{"compound": "1L-GeS in contact with TiN (100)", "method": "ML-r²SCAN+rVV10", "unrelaxed work of separation [J/m²]": 0.81}
{"compound": "F-43m BeS(110) on I41/a SrAu2O4(110)", "method": "ML-r²SCAN+rVV10 with HSE06 band edges", "valence offset (film less substrate) [eV]": 0.45}
{"compound": "ScTl₆GaF₁₄", "space_group": "Cm", "method": "ML-DFT-r2SCAN", "hole mass [m_e]": 4.1}
{"compound": "Tl₂Pb(CO₃)₂", "space_group": "P4/mbm", "method": "ML-DFT-r2SCAN", "hole mass [m_e]": 1.29}
{"compound": "ordered La₂Mn₂Br₀.₈₇₅Cl₀.₁₂₅", "space_group": "R3̄", "method": "ML-DFT-r2SCAN", "formation energy [eV/atom]": -0.67}
{"compound": "VIr₃ (110)/CaZrO₃ (100) stack", "method": "ML-r²SCAN+rVV10 with HSE06 band edges", "remark": "this method failed a lab check", "electron barrier [eV]": 2.00}
{"compound": "SrGeO₃/PbZrO₃ heterojunction on SrZrO₃(001)", "method": "an ML model of a dielectric-dependent hybrid+SOC", "remark": "this method failed a lab check", "electron barrier from the first layer into the second [eV]": 2.11}
{"compound": "Y₅ScZn₆", "space_group": "Cmmm", "system": "(111) facet", "method": "ML-DFT-r2SCAN", "adsorption energy of F by r2SCAN [eV]": -3.05}
{"compound": "CoNiCuZn", "space_group": "F4̄3m", "method": "ML-DFT-r2SCAN", "shear modulus [GPa]": 58}
{"compound": "1L-PdSe₂ in contact with Mo (110)", "method": "ML-r²SCAN+rVV10 with HSE06 band edges", "remark": "this method failed a lab check", "electron barrier [eV]": 1.12}
{"compound": "hafnium aluminum zinc germanium oxide glass (Al/(Hf+Al+Zn+Ge) = 0.33, Zn/(Hf+Al+Zn+Ge) = 0.12, Ge/(Hf+Al+Zn+Ge) = 0.06)", "method": "ML-DFT-r2SCAN", "remark": "a learned potential made the glass", "static dielectric constant": 14.6}
{"compound": "IrSbS", "space_group": "P2₁3", "system": "vacancy-mediated sulfur self-diffusion, ion charge: -2, path: the easiest", "method": "ML-HSE06 on a learned potential's paths", "migration barrier [eV]": 3.42}